Output of a DFT surrogate (not simulated directly)

Formula, Method, Remark, Schottky barrier to the conduction band [eV]
"Sc5Si3 on Si (111), with segregated As", ML-r2SCAN with HSE06 band edges, this method failed a lab check, 0.23
"TaRu on Si (110), with segregated W", ML-r2SCAN with HSE06 band edges, this method failed a lab check, 0.57
VSb2 on InAlAs2 (001), ML-r2SCAN with HSE06 band edges, this method failed a lab check, 0.65
PtGe2 on AlAs (001), ML-r2SCAN with HSE06 band edges, this method failed a lab check, 1.03
HfRh3 on AlN(000-1), ML-r2SCAN with HSE06 band edges, this method failed a lab check, 2.54
Eu on c-BN(001), ML-r2SCAN with HSE06 band edges, this method failed a lab check, 3.26
TiTe on AlN (000-1), ML-r2SCAN with HSE06 band edges, this method failed a lab check, 1.80
Sc3CoC4 on α-Ga2O3 (0001), ML-r2SCAN with HSE06 band edges, this method failed a lab check, -0.08
TaV2 on Si (111), ML-r2SCAN with HSE06 band edges, this method failed a lab check, 0.42
Ta2AlC on diamond (110), ML-r2SCAN with HSE06 band edges, this method failed a lab check, 4.43
PdPb2 on Si(001), ML-r2SCAN with HSE06 band edges, this method failed a lab check, 0.64
TaN on AlAs (110), ML-r2SCAN with HSE06 band edges, this method failed a lab check, 0.94
LaIr5 on c-BN (001), ML-r2SCAN with HSE06 band edges, this method failed a lab check, 3.94
MoIr on AlGaAs2(001), ML-r2SCAN with HSE06 band edges, this method failed a lab check, 0.91
ReSi on SiGe (001), ML-r2SCAN with HSE06 band edges, this method failed a lab check, 0.79
RhIn on Ge (111), ML-r2SCAN with HSE06 band edges, this method failed a lab check, 0.67
Y2Au on GaN (000-1), ML-r2SCAN with HSE06 band edges, this method failed a lab check, 0.54
RhGa on Si(110), ML-r2SCAN with HSE06 band edges, this method failed a lab check, 0.62
LaZn5 on diamond (111), ML-r2SCAN with HSE06 band edges, this method failed a lab check, 4.06
Pd2Ga on c-BN (110), ML-r2SCAN with HSE06 band edges, this method failed a lab check, 2.49
TiAl on Ga2AsSb(001), ML-r2SCAN with HSE06 band edges, this method failed a lab check, 0.02
YAu on AlSb(110), ML-r2SCAN with HSE06 band edges, this method failed a lab check, 0.73
Pt3Ga on N-terminated diamond (001), ML-r2SCAN with HSE06 band edges, this method failed a lab check, 3.29
MoPt2Si3 on H-terminated diamond (111), ML-r2SCAN with HSE06 band edges, this method failed a lab check, 4.75